Estimated by a model fitted to DFT

estimated HSE06 gives a complex of a P dopant on an O site and a Nb dopant on a Ge site in alpha-quartz GeO₂ (#152) (remark: shallow levels aren't counted) a transition level above valence band (+4/+3) of 0.91 eV.
ML-HSE06 predicts that a complex of an O interstitial and a C interstitial in alpha-quartz SiO₂ (#154) (remark: shallow levels aren't counted) has a transition level above valence band (+1/0) of 2.72 eV.
surrogate HSE06 predicts that a complex of a Be interstitial and a Nb dopant on a B site in h-BN (#194) (remark: shallow levels aren't counted) has a transition level above valence band (+1/0) of 3.35 eV.
estimated HSE06 gives a complex of a C interstitial and the Ga vacancy in wurtzite GaN (#186) (remark: shallow levels aren't counted) a transition level above valence band (0/-1) of 1.81 eV.
ML-predicted HSE06 gives a complex of a C interstitial and a Fe dopant on a Hf site in HfZrO₄ (#7) (chemically ordered alloy) (remark: shallow levels aren't counted) a transition level above valence band (-2/-4) of 4.19 eV.
surrogate HSE06 gives a complex of a W dopant on a Zr site and a C dopant on an O site in monoclinic ZrO₂ (remark: shallow levels aren't counted) a transition level above valence band (+6/+4) of 2.24 eV.
ML-predicted HSE06 predicts that C on Hf's site next to Fe on Hf's site in HfO2 (Pca21) (remark: shallow levels aren't counted) has a transition level above valence band (+3/+2) of 0.54 eV.
estimated HSE06 predicts that Ca on Be's site next to interstitial H in wurtzite BeO (P63mc) (remark: shallow levels aren't counted) has a transition level above valence band (+1/-1) of 5.51 eV.
ML-predicted HSE06 gives a complex of a substitutional Mg impurity and a substitutional Ga impurity in diamond-cubic Ge (remark: shallow levels aren't counted) a transition level above valence band (0/-1) of 0.01 eV.
ML-HSE06 gives a complex of a P dopant on a C site and a N dopant on a Si site in 4H-SiC (remark: shallow levels aren't counted) a transition level above valence band (+2/+1) of 1.14 eV.
estimated HSE06 predicts that a complex of a Na interstitial and a P dopant on an Al site in theta-Al₂O₃ (remark: shallow levels aren't counted) has a transition level above valence band (-1/-3) of 6.5 eV.